Calculated results with some random noise added

## HfO2 (space group Pca21), N on O's site next to N on O's site
approximate DFT-HSE06 results
remark: N_O–N_O(+4) may not be converged
(4+/3+) CTL above the VBM: 1.35 eV

## ZnGaInO4 (space group P2/m), Mg dopant on a Zn site paired with a Li dopant on a Zn site, an ordered alloy
approximate DFT-HSE06 results
acceptor ionization energy (0/1-): 0.06 eV

## ZrHfO4 (space group Pc), F dopant on an O site paired with an Al dopant on a Zr site, an ordered alloy
approximate DFT-HSE06 results
remark: the host may rearrange around Al_Zr(+1)
binding energy (positive if bound) for Fermi level at the host's own trapped hole's level: -0.01 eV

## diamond cubic Si (space group Fd-3m), substitutional S impurity paired with a substitutional Al impurity
approximate DFT-HSE06 results
binding energy (positive if bound) for neutral pair from neutral constituents: 2.05 eV

## sapphire (Al2O3), native O interstitial paired with a Ge dopant on an Al site
approximate DFT-HSE06 results
binding energy (positive if bound) for Ge_Al (q = +1) + O_i (q = 0) → (Ge_Al-O_i) (q = +1): 0 eV

## wurtzite GaN (space group P6_3mc), P diffusing interstitially, q=+3
approximate DFT-HSE06 results
migration barrier within the (0 0 1) plane: 1.8 eV

## cuprite Cu2O (space group Pn-3m), N diffusing interstitially, q=+1, unpaired electrons: 2
approximate DFT-HSE06 results
barrier to long-range migration in three dimensions: 0.57 eV

## cubic Y2O3 (space group Ia-3), interstitial H atom paired with an interstitial H atom
approximate DFT-HSE06 results
binding energy (positive if bound) for H_i (q = -1) + H_i (q = +1) → (H_i-H_i) (q = 0): 0.43 eV